A fitted model's guesses for real and hypothetical materials

When Ti3Si2In3 (R-3m) is calculated with ML-r2SCAN, the absorptive part of the interband relative permittivity at 5 eV is 13.